Task: estimate the ML-r2SCAN meta-GGA result for Mn₅CdSb₃ in P4/nmm.
Answer: hyperbolic spectral bandwidth Δ(ħω) 0.00 eV

Q: What does ML-r2SCAN meta-GGA give for Y₈PtCu₂ in C2/m?
A: The hyperbolic spectral bandwidth Δ(ħω) is 0.00 eV.

Q: What does ML-r2SCAN meta-GGA give for Nd5GeS4 in I4/m?
A: The hyperbolic spectral bandwidth Δ(ħω) is 0.00 eV.

Task: estimate the ML-r2SCAN meta-GGA result for VNb4Mn5 in P4/mmm.
Answer: hyperbolic spectral bandwidth Δ(ħω) 0.00 eV

Task: estimate the ML-r2SCAN meta-GGA result for BaSr₃Zn in C2/m.
Answer: hyperbolic spectral bandwidth Δ(ħω) 0.00 eV

Q: What does ML-r2SCAN meta-GGA give for Y2Fe3Os in R-3m?
A: The hyperbolic spectral bandwidth Δ(ħω) is 0.00 eV.

Task: estimate the ML-r2SCAN meta-GGA result for Sr₁₄La₄HfAl in P-4m2.
Answer: hyperbolic spectral bandwidth Δ(ħω) 0.00 eV

Task: estimate the ML-r2SCAN meta-GGA result for Ni₈Cu₂Bi in C2/m.
Answer: hyperbolic spectral bandwidth Δ(ħω) 0.00 eV

Task: estimate the ML-r2SCAN meta-GGA result for NdYIn₄GaRh in P4mm.
Answer: hyperbolic spectral bandwidth Δ(ħω) 0.00 eV

Task: estimate the ML-r2SCAN meta-GGA result for TaIn₁₀Sn in P-4m2.
Answer: hyperbolic spectral bandwidth Δ(ħω) 0.00 eV

Task: estimate the ML-r2SCAN meta-GGA result for YCr₂Si₄ in P4/mmm.
Answer: hyperbolic spectral bandwidth Δ(ħω) 0.00 eV

Task: estimate the ML-r²SCAN+rVV10 result for Na₃Zn₂P₄ in C2/m.
Answer: hyperbolic spectral bandwidth Δ(ħω) 0.51 eV

Task: estimate the ML-r²SCAN+rVV10 result for Ca₂In₃Sb₃ in P4/mnc.
Answer: hyperbolic spectral bandwidth Δ(ħω) 0.00 eV

Task: estimate the ML-r2SCAN meta-GGA result for Mg₃Ag₂Zn in P4/mmm.
Answer: hyperbolic spectral bandwidth Δ(ħω) 0.00 eV

Q: What does ML-r2SCAN meta-GGA give for Ac₁₂InCu₃ in P4/mmm?
A: The hyperbolic spectral bandwidth Δ(ħω) is 0.00 eV.

Q: What does ML-r2SCAN meta-GGA give for Ta₂IrC₂ in I4/mmm?
A: The hyperbolic spectral bandwidth Δ(ħω) is 0.15 eV.

Task: estimate the ML-r2SCAN meta-GGA result for V₄TiCe₃ in Pmmm.
Answer: hyperbolic spectral bandwidth Δ(ħω) 0.00 eV

Q: What does ML-r2SCAN meta-GGA give for Ca2IrAu3 in Pmm2?
A: The hyperbolic spectral bandwidth Δ(ħω) is 0.00 eV.

Task: estimate the ML-r2SCAN meta-GGA result for La₂Ga₇Zn in P-4m2.
Answer: hyperbolic spectral bandwidth Δ(ħω) 0.00 eV

Task: estimate the ML-r2SCAN meta-GGA result for Zn₈In₂Al in C2/m.
Answer: hyperbolic spectral bandwidth Δ(ħω) 0.00 eV

Q: What does ML-r2SCAN meta-GGA give for LaPd₄CuSb₂ in R-3m?
A: The hyperbolic spectral bandwidth Δ(ħω) is 0.00 eV.

Task: estimate the ML-r2SCAN meta-GGA result for SrAg₄Sn in C2/m.
Answer: hyperbolic spectral bandwidth Δ(ħω) 0.00 eV

Q: What does ML-r2SCAN meta-GGA give for SrSc10InAu8 in P4/mmm?
A: The hyperbolic spectral bandwidth Δ(ħω) is 0.00 eV.

Q: What does ML-r2SCAN meta-GGA give for Mn₂W in Pnnm?
A: The hyperbolic spectral bandwidth Δ(ħω) is 0.00 eV.

Q: What does ML-r2SCAN meta-GGA give for Ba₄CaZn₃ in Pmmm?
A: The hyperbolic spectral bandwidth Δ(ħω) is 0.00 eV.

Q: What does ML-r2SCAN meta-GGA give for Nb₂CuAl₃ in P6₃/mmc?
A: The hyperbolic spectral bandwidth Δ(ħω) is 0.00 eV.

Task: estimate the ML-r2SCAN meta-GGA result for PtGa₂Al₆ in R-3m.
Answer: hyperbolic spectral bandwidth Δ(ħω) 0.00 eV

Q: What does ML-r2SCAN meta-GGA give for Ca₂Au₄Mo₃ in Cmce?
A: The hyperbolic spectral bandwidth Δ(ħω) is 0.00 eV.

Q: What does ML-r2SCAN meta-GGA give for Sr₂Pd₃TiIn₄ in P-4m2?
A: The hyperbolic spectral bandwidth Δ(ħω) is 0.00 eV.

Task: estimate the ML-r2SCAN meta-GGA result for SrCu₆Si in R-3m.
Answer: hyperbolic spectral bandwidth Δ(ħω) 0.00 eV

Task: estimate the ML-r2SCAN meta-GGA result for Ba₈Ca₈Ti₉Ni₃C₂₀ in C2/m.
Answer: hyperbolic spectral bandwidth Δ(ħω) 0.00 eV

Q: What does ML-r2SCAN meta-GGA give for Ca3Ge6Pd4Au2 in C2/m?
A: The hyperbolic spectral bandwidth Δ(ħω) is 0.00 eV.